1. junction between Al₀.₆₂₅Ga₀.₃₇₅As and AlAs, strained to InP (001): ML-HSE06 + SOC (remark: this method failed a lab check) VBO (first layer − the second layer) 0.23 eV
2. HfAg₂Te₃ in C2/m, vacancy on the Ag sublattice: ML-HSE06 (remark: further charges may be stable) charge-state transition level (0/-) referenced to the VBM 0.00 eV
3. amorphous Sn54Zr46 oxide: ML-r²SCAN+rVV10 (remark: a learned potential made the glass) density 6.04 g/cm3
4. CrSnS₄B in Pnma: ML-r²SCAN+U incompressibility 44.6 GPa